Crystal, Symmetry, System, Functional, Result
C2 Hf1 Mo1, P3m1, -, ML-DFT-PBEsol, predicted band gap 0.00 eV
Li2LaVS4, I-42m, "neutral La vacancy, La-rich", ML-DFT-r2SCAN, defect formation energy 6.75 eV